Mg15V2AgPd3 in P3m1 by ML-r²SCAN → optical reflectivity R at 650 nm 67.6 %
Cu₇In₄Y₃ in C2/m by ML-r²SCAN → optical reflectivity R at 650 nm 62.3 %